ML-r2SCAN meta-GGA predicts that YPt2Ge (Pnma) has a width of hyperbolic range of 0.000 eV.